Surrogate-model predictions

Formula & Space group & System & Functional & Remark & Result \\
\hline
m-HfO$_2$ & - & cobalt interstitial defect paired with a substitutional aluminum impurity at the hafnium site & ML-HSE06 & shallow levels aren't counted & trap level E$_t$ − E$_v$ (3+/2+) 0.14 eV \\
monoclinic ZrO2 & P21/c & K on Zr's site next to interstitial F & ML-HSE06 & shallow levels aren't counted & trap level E$_t$ − E$_v$ (2-/4-) 2.44 eV \\